A fitted model's guesses for materials that may not exist (not first-principles results):

| formula | theory | remark | W_sep (unrelaxed) [J m⁻²] |
|---|---|---|---|
| film of crystalline ReZr on a-Al2O3 | ML-DFT-r2SCAN | a learned potential made the glass | 3.89 |
| film of crystalline Al3W on a-ZrO2, interfacial oxygen 2 nm⁻² | ML-DFT-r2SCAN | a learned potential made the glass | 2.71 |
| Cu on amorphous ZrO2 | ML-DFT-r2SCAN | a learned potential made the glass | 1.18 |
| film of WV on a-SiO2 | ML-DFT-r2SCAN | a learned potential made the glass | 2.25 |
| film of crystalline Ta3RuN4 on a-Al2O3 | ML-DFT-r2SCAN | a learned potential made the glass | 1.10 |
| crystalline NbZrN2 on amorphous Al2O3 | ML-DFT-r2SCAN | a learned potential made the glass | 1.16 |
| film of crystalline Ta3MoN4 on a-HfO2 | ML-DFT-r2SCAN | a learned potential made the glass | 1.33 |
| film of Rh3Ta on a-SiO2 | ML-DFT-r2SCAN | a learned potential made the glass | 0.83 |